# Values estimated by a neural network

LuFe₃CoAs₁₂ (R3̄) was studied in ML-DFT-r2SCAN, where its shear modulus μ equals 102 GPa.
Within ML-r2SCAN+rVV10, BL AcSe₂ (remark: this method failed a lab check) is found to have a work of adhesion (Wad) of 0.336 J/m².
Within ML-DFT-r2SCAN, the (112) surface plane of Pt₂P₃Au (Pmma) is found to have a surface formation energy of 1.02 J/m².
V_O⁰ in CdBi₄Al₆O₁₆ (C2/m) (μ_O at the O-rich limit) was studied in ML-DFT-r2SCAN, where its E_form equals 4.44 eV.
Within ML-r2SCAN, quasi-harmonic to first order, Ca3Tm4O9 (Cmm2) is found to have a mean linear thermal expansion coefficient at 300 K from r2SCAN of 9.2 ×10⁻⁶ K⁻¹.
cubic CsHgF₃ (100) deposited on hexagonal SrCuAs (101̄0) was studied in ML-r2SCAN+rVV10 with HSE06 band edges, where its band offset VBM(CsHgF₃) − VBM(SrCuAs) equals -2.60 eV.
Within ML-DFT-HSE06, BaCa3Te3O (P-43m) is found to have an enthalpy of formation of -2.03 eV atom⁻¹.
Within ML-DFT-HSE06, ThH₅C₂PO₃ (Cc) is found to have a high-frequency relative permittivity of 3.02.
the a-Al₂O₃/crystalline IrNb interface, with 2 O/nm² at the interface was studied in ML-DFT-r2SCAN (remark: a learned potential made the glass; this method failed a lab check), where its metal gate effective work function equals 4.50 eV.
Within ML-r2SCAN+rVV10, cubic CaS (100) on top of rhombohedral LiRhO₂ (101̄4) (remark: this method failed a lab check) is found to have an ideal work of separation (W_sep) of 1.19 J/m².
Within an ML model of a dielectric-dependent hybrid + SOC, the interface of SrZrₓSn₁₋ₓO₃ (x = 0.75) with K₀.₅Na₀.₅Ta₀.₅Sb₀.₅O₃, strained to SrTiO₃ (001) (remark: this method failed a lab check) is found to have a band offset VBM(SrZr₀.₇₅Sn₀.₂₅O₃) − VBM(K₀.₅Na₀.₅Ta₀.₅Sb₀.₅O₃) of 0.19 eV.
Within ML-DFT-HSE06, RbTlB₂Br₈ (Cm) is found to have an estimated band gap Eg of 5.16 eV.
Sr₃MgCoO₆ (C2/c) was studied in ML-r2SCAN+U, where its bulk modulus K equals 118 GPa.
Within ML-r2SCAN with HSE06 band edges, Mg on Cu's site in AgCu2PSe4 (I-42m) (remark: further charges may be stable) is found to have an E(0/1+) - E_VBM of 1.26 eV.
amorphous Al85Ta15 oxide was studied in ML-r2SCAN+rVV10 (remark: a learned potential made the glass), where its density equals 4.31 g/cc.
SrNi₂BeO₄ (I4̄2m) was studied in ML-DFT-r2SCAN, where its estimated band gap Eg equals 0.77 eV.